Estimated by a model fitted to DFT

crystal & symmetry & system & functional & remark & result \\
\hline
polar orthorhombic hafnium oxide & Pca21, no. 29 & Mn–O complex (Mn_{i}–O_{i}) & estimated HSE & shallow levels aren't counted & transition level ε(−/0) measured from the VBM 3.3 eV \\
c-silicon & - & Zn–N complex (Zn_{Si}–N_{i}) & surrogate HSE & shallow levels aren't counted & transition level ε(0/+) measured from the VBM 0.28 eV \\
sinoite (disilicon dinitride oxide) & - & Al–Se complex (AlSi–SeN) & ML-predicted HSE & shallow levels aren't counted & transition level ε(2−/0) measured from the VBM 5.67 eV \\
alpha-gallium nitride & - & Ti–Y complex (TiGa–YGa) & surrogate HSE & shallow levels aren't counted & transition level ε(0/+) measured from the VBM 2.89 eV \\